{"compound": "BaSc2S4", "space_group": "Fd-3m, cubic", "method": "ML-DFT-HSE06", "estimated electronic band gap [eV]": 2.8}
{"compound": "K3Ga4P3W3O24", "space_group": "P42/mnm, tetragonal", "method": "ML-DFT-r2SCAN", "conduction-band effective mass [m0]": 6}
{"compound": "amorphous Sb36Mg9Te47Ge8", "method": "an ML model of a learned potential", "specific mass [g/cm^3]": 5.7}
{"compound": "CuAlZrTe3", "space_group": "Cmcm, orthorhombic", "method": "ML-r2SCAN+rVV10", "estimated electronic band gap [eV]": 0.0}
{"compound": "Li4O (100)", "space_group": "I41/amd, tetragonal", "method": "ML-r2SCAN+rVV10", "work function [eV]": 2.8}
{"compound": "ZnGaSe2", "space_group": "Pnnm, orthorhombic", "method": "ML-r2SCAN+rVV10", "bulk modulus B [GPa]": 40}
{"compound": "TiSn3Ge4O12", "space_group": "R-3", "method": "ML-DFT-r2SCAN", "total (electronic + ionic) dielectric constant": 13}
{"compound": "K7HfNb5Te4Se12 (001)", "space_group": "Amm2, orthorhombic", "method": "ML-r2SCAN+rVV10", "E_surf [J m-2]": 0.2}
{"compound": "YIn on ZnO(10-10)", "method": "ML-r2SCAN with HSE06 band edges", "remark": "this method failed a lab check", "E_c − E_F at the interface [eV]": -0.3}
{"compound": "Mn2Cu2Ag2MoO9", "space_group": "C2/m, monoclinic", "method": "ML-r2SCAN+U", "effective mass (holes) [m0]": 2.9}
{"compound": "TiN (001)/BaF2 (110) interface", "method": "ML-r2SCAN+rVV10 with HSE06 band edges", "E_c − E_F at the interface [eV]": 1.9}
{"compound": "GaAs0.4375Sb0.5625/In0.125Al0.5Ga0.375As0.25Sb0.75 on In0.625Ga0.375As(001)", "method": "ML-HSE06+SOC", "remark": "this method failed a lab check", "valence band discontinuity ΔE_v (positive if higher in GaAs0.4375Sb0.5625) [eV]": 0.0}